Machine-learning estimates, not calculations

| Formula | Theory | Remark | Result |
|---|---|---|---|
| Ir (001) on top of ε-TaN-structured TaN (101̄1) | estimated r²SCAN+rVV10 | this method has passed no lab check, and failed one on pairs that react | interfacial cleavage energy 4.3 J m⁻² |
| rhombohedral GaF₃ (011̄2) covered by hexagonal BeO (0001)B | estimated r²SCAN+rVV10 | - | work of separation (WoS) 0.7 J m⁻² |